ML-r2SCAN meta-GGA gives a (210)-oriented Ge1 Ir1 V6 surface (Pm-3, no. 200) a workfunction of 4.33 eV.